Machine-learning estimates, not calculations

[surrogate HSE06] rutile SnO2, Ca on Sn's site next to Ti on Sn's site: binding energy of the complex formed via Ca_Sn(-2) + Ti_Sn(0) → Ca_Sn–Ti_Sn(-2) = 0.33 eV
[estimated HSE06] α-Al2O3, Ta on Al's site next to interstitial Cr: binding energy (positive if they attract) (Ta_Al(+2) + Cr_i(+1) → Ta_Al–Cr_i(+3)) = -0.5 eV
[estimated HSE06] hexagonal La2O3 [P-3m1], vacant O site next to a single C atom replacing O: association energy for C_O(-2) + v_O(+2) → C_O–v_O(0) = 1.19 eV
[surrogate HSE06] CuAu-I ordered InGaAs2 [P-4m2], Li_In-Zn_In pair, an ordered alloy: binding energy (positive if they attract) (Fermi level at mid-gap) = -0.32 eV
[surrogate HSE06] diamond cubic Si [Fd-3m], Te substituting for Si adjacent to the Cu interstitial: Fermi-level-dependent binding energy at the valence band's top = -0.7 eV
[ML-estimated HSE06] SiGe, ordered as zinc blende (the real alloy is random), lithium at a germanium site beside boron replacing a germanium atom: binding energy evaluated at the valence band's top = 0.5 eV
[ML-estimated HSE06] rutile TiO2 [P42/mnm], first-neighbour pair formed by an extra Co atom between lattice sites and Te at a site normally held by O: binding energy (attraction positive) for Te_O(0) + Co_i(+1) → Te_O–Co_i(+1) = 0.12 eV
[ML-estimated HSE06] B4 ZnO, single Al atom replacing Zn next to Si occupying one O site: binding energy evaluated at the conduction band's bottom = -0.08 eV